Surrogate-model predictions

At the estimated r2SCAN+rVV10 level, V(110) on top of CuS(0001) shows an interfacial work of separation of 4.98 J m⁻².
At the estimated r2SCAN+rVV10 level, Cr5B3(112) on top of La2O2Se(01-11) (remark: this method failed a lab check: work of separation) shows an interfacial work of separation of 1.85 J m⁻².
According to estimated r2SCAN+rVV10, Ir(111) on top of Tl2PtCl6(111) (remark: this method failed a lab check: work of separation) has an interfacial work of separation of 1.02 J m⁻².
At the estimated r2SCAN+rVV10 level, bcc W(110) on top of Co2Al9(101) shows an interfacial work of separation of 4.28 J m⁻².
According to estimated r2SCAN+rVV10, Pd(100) on top of MgAu(100) has an interfacial work of separation of 3.61 J m⁻².
According to estimated r2SCAN+rVV10, CuS2(100) on top of ZnGa2O4(100) (remark: this method failed a lab check: work of separation) has an interfacial work of separation of 1.2 J m⁻².
At the estimated r2SCAN+rVV10 level, Cmcm HfTe5(010) on Fm-3m Ac(111) shows an interfacial work of separation of 1.73 J m⁻².
According to estimated r2SCAN+rVV10, MnGa(001) on top of hexagonal MoS2(0001) (remark: this method failed a lab check: work of separation) has an interfacial work of separation of 1.51 J m⁻².
According to estimated r2SCAN+rVV10, Sm(0001) on top of Ni2B(110) has an interfacial work of separation of 3.93 J m⁻².
At the estimated r2SCAN+rVV10 level, Ta3Al2C(110) on top of YZn(110) shows an interfacial work of separation of 3.34 J m⁻².
At the estimated r2SCAN+rVV10 level, SrAg5(0001) on top of TlBr(110) (remark: this method failed a lab check: work of separation) shows an interfacial work of separation of 0.79 J m⁻².
At the estimated r2SCAN+rVV10 level, Rh(100) on top of ErSb(100) shows an interfacial work of separation of 3.2 J m⁻².
At the estimated r2SCAN+rVV10 level, the Fe(110)–RuO2(100) interface (remark: this method has passed no lab check, and failed one on pairs that react) shows an interfacial work of separation of 3.78 J m⁻².
According to estimated r2SCAN+rVV10, SrHBr(001) on top of SrMg2As2(10-11) has an interfacial work of separation of 0.33 J m⁻².
According to estimated r2SCAN+rVV10, Ti2AlC(0001) on top of BP(111)A (remark: this method failed a lab check: work of separation) has an interfacial work of separation of 5.04 J m⁻².
According to estimated r2SCAN+rVV10, MnIr(110) on top of ErMg(111) has an interfacial work of separation of 3.35 J m⁻².
At the estimated r2SCAN+rVV10 level, SrSn(001) on top of LiPd(10-11) shows an interfacial work of separation of 1.66 J m⁻².
According to estimated r2SCAN+rVV10, P63/mmc Tl(10-10) on P4/nbm BaAl2Te4(100) (remark: this method failed a lab check: work of separation) has an interfacial work of separation of 0.32 J m⁻².
At the estimated r2SCAN+rVV10 level, P63/mmc TaS2(0001) on F-43m InP(110) (remark: this method failed a lab check: work of separation) shows an interfacial work of separation of 0.48 J m⁻².
At the estimated r2SCAN+rVV10 level, Pm-3m Ti3InN(111) on P63/mcm Ti5Si3(10-10) shows an interfacial work of separation of 3.7 J m⁻².
According to estimated r2SCAN+rVV10, the La(111)–corundum-structured Ga2O3(11−20) interface (remark: this method failed a lab check: a work of adhesion's change between two substrates) has an interfacial work of separation of 3.21 J m⁻².
At the estimated r2SCAN+rVV10 level, Fm-3m LaSb(100) on P21/c Ag2SiS3(001) (remark: this method failed a lab check: work of separation) shows an interfacial work of separation of 1.09 J m⁻².
At the estimated r2SCAN+rVV10 level, P-62m TaN(11-20) on P4/mmm Sr2Nb5O9(001) shows an interfacial work of separation of 2.15 J m⁻².
According to estimated r2SCAN+rVV10, Cr2AlC(0001) on top of Nb5Te4(110) has an interfacial work of separation of 2.6 J m⁻².